Machine-learning estimates, not calculations

Formula  Functional  Remark  Work of separation [J/m²]
Pm-3n V3Sb(100) on Pnma TiSi(001)  ML-predicted r²SCAN+rVV10  -  3.07
Mo$_{2}$B(211) deposited on tetragonal BaTiO$_{3}$(100)  ML-predicted r²SCAN+rVV10  this method failed a lab check: work of separation  2.32